# Approximate values from a learned model for known or invented materials (not simulated directly)

ML-r2SCAN run on CaBiVO5 [P-1, no. 2] finished: ε_ionic = 10.7
ML-r2SCAN run on Sc3Ir2Bi [P4/mmm, no. 123] finished: electronic density of states at the Fermi level N(EF) = 0.335 per eV per atom
ML-r2SCAN run on OZrGa [P6_3/mmc, no. 194] finished: imaginary dielectric function ε2 (interband only) at 3 eV = 12.3
ML-r2SCAN run on Y2TmMg [P4/mmm, no. 123] finished: smallest principal value of unscreened ħω_p = 2.41 eV